Calculated results with some random noise added

ordered Hf0.5Zr0.5O2 [Pc], pair made of O-site C and Hf-site Y, ordered arrangement of the alloy atoms
functional: approximate HSE06 hybrid DFT
remark: the host may rearrange around C_O–Y_Hf(+5); C_O–Y_Hf(+5) may not be converged; the host may rearrange around C_O–Y_Hf(+3)
transition level ε(5+/3+) measured from the VBM: 3.23 eV

wurtzite GaN [P63mc], Al on Ga's site next to Cd on Ga's site
functional: approximate HSE06 hybrid DFT
pair binding energy for Al_Ga (q = 0) + Cd_Ga (q = -1) -> (Al_Ga–Cd_Ga) (q = -1) (energy released on pairing): 0.15 eV

monoclinic hafnia [P2_1/c], pair made of O-site S and interstitial N
functional: approximate HSE06 hybrid DFT
remark: S_O–N_i(+6) may not be converged; S_O–N_i(+5) can rearrange into a lower defect; S_O–N_i(+5) may not be converged; S_O–N_i can rearrange into a lower defect; a level of S_O–N_i may be missing
transition level ε(6+/5+) measured from the VBM: 0.32 eV

wurtzite aluminum nitride [P6_3mc], pair made of Al-site B and a vacant Al site
functional: approximate HSE06 hybrid DFT
remark: B_Al–v_Al can rearrange into a lower defect; v_Al can rearrange into a lower defect
pair binding energy for B_Al (q = 0) + Vac_Al (q = -3) -> (B_Al–Vac_Al) (q = -3) (energy released on pairing): 0.64 eV

monoclinic ZrO2 [P21/c], Ca on Zr's site next to interstitial F
functional: approximate HSE06 hybrid DFT
remark: Ca_Zr–F_i(-1) can rearrange into a lower defect; the host may rearrange around Ca_Zr–F_i(-1); Ca_Zr–F_i can rearrange into a lower defect; the host may rearrange around Ca_Zr(0); the host may rearrange around F_i(0); F_i can rearrange into a lower defect
pair binding energy for neutral pair from neutral constituents (energy released on pairing): 0.79 eV

cuprite (copper(I) oxide), pair made of O-site Cl and interstitial H
functional: approximate HSE06 hybrid DFT
pair binding energy for Cl_O (q = +1) + H_i (q = +1) -> (Cl_O–H_i) (q = +2) (energy released on pairing): -0.21 eV

β-gallium(III) oxide [C2/m], pair made of O-site C and O-site N
functional: approximate HSE06 hybrid DFT
pair binding energy for neutral pair from neutral constituents (energy released on pairing): 1.71 eV

bixbyite indium(III) oxide, pair made of O-site C and In-site Mo
functional: approximate HSE06 hybrid DFT
remark: the host may rearrange around C_O–Mo_In(+8); C_O–Mo_In(+8) may not be converged; C_O(+6) may not be converged; a level of C_O–Mo_In may be missing
pair binding energy for Fermi level at the host's own trapped hole's level (energy released on pairing): -5.79 eV

3C-silicon carbide [F-43m], pair made of a C antisite on the Si site and a vacant Si site
functional: approximate HSE06 hybrid DFT
remark: C_Si–v_Si can rearrange into a lower defect; v_Si can rearrange into a lower defect
pair binding energy for C_Si (q = 0) + Vac_Si (q = 0) -> (C_Si–Vac_Si) (q = 0) (energy released on pairing): 0.53 eV

c-silicon, pair made of a substitutional P impurity and a substitutional P impurity
functional: approximate HSE06 hybrid DFT
pair binding energy for P_Si (q = +1) + P_Si (q = +1) + 2 e⁻ -> (P_Si–P_Si) (q = 0) (energy released on pairing): 0.56 eV

hafnium orthosilicate [I4_1/amd], vacant O site
functional: approximate HSE06 hybrid DFT
transition level ε(0/2-) measured from the VBM: 6.89 eV

cubic yttria, pair made of a vacant Y site and interstitial H
functional: approximate HSE06 hybrid DFT
pair binding energy for Vac_Y (q = -3) + H_i (q = +1) -> (Vac_Y–H_i) (q = -2) (energy released on pairing): 2.12 eV

α-quartz silicon dioxide [P3_221], interstitial Au (Au_i) diffusion, q = -1
functional: approximate r2SCAN meta-GGA
migration barrier height along [0 0 1]: 0.25 eV

wurtzite zinc(II) oxide, pair made of O-site F and Zn-site In
functional: approximate HSE06 hybrid DFT
pair binding energy for neutral pair from neutral constituents (energy released on pairing): -0.53 eV

α-Al2O3 [R-3c], C on Al's site next to N on O's site
functional: approximate HSE06 hybrid DFT
pair binding energy for neutral pair from neutral constituents (energy released on pairing): 4.76 eV

hexagonal La2O3 [P-3m1], Al on La's site next to Si on La's site
functional: approximate HSE06 hybrid DFT
transition level ε(1+/1-) measured from the VBM: 4.03 eV

zinc-blende gallium(III) arsenide, pair made of Ga-site Mg and Ga-site Sn
functional: approximate HSE06 hybrid DFT
pair binding energy for Mg_Ga (q = -1) + Sn_Ga (q = +1) -> (Mg_Ga–Sn_Ga) (q = 0) (energy released on pairing): 0.4 eV

BN [F-43m], vanadium migration by the interstitial mechanism, zinc-blende, charge +2, unpaired electrons: 3
functional: approximate r2SCAN meta-GGA
remark: If the spin changes on the way, to 1 unpaired electrons, the barrier in r2SCAN could be as low as 1.42 eV; If the spin changes on the way, to 1 unpaired electrons, the barrier in HSE06 could be as low as 1.44 eV
energy barrier for three-dimensional migration: 2.13 eV

ZnS [F-43m], Cu migration by the vacancy mechanism, zinc-blende, on Zn's site, paired with a vacancy of Zn, charge -3
functional: approximate r2SCAN meta-GGA
remark: The guest and the vacancy have formal charges of one sign, so they may repel, and be kept together only by the definition
energy barrier for three-dimensional migration: 1.51 eV